Neural-network predictions for known or invented materials (not first-principles results).

## CoPdSn4 (P4/mmm)
ML-r2SCAN results
reflectance (650 nm): 57.2 %

## Sc3SeIn2Al3 (P-62m)
ML-r2SCAN results
reflectance (650 nm): 55.7 %